Properties predicted by machine learning for materials that may not exist.

When CuAgPd7Ru7 (R3m, #160) is calculated with ML-r2SCAN meta-GGA, the mean linear CTE at 300 K is 11 ppm/K.

When Al3TiN4 (Pm-3m, #221) is calculated with ML-r2SCAN meta-GGA, the mean linear CTE at 300 K is 7 ppm/K.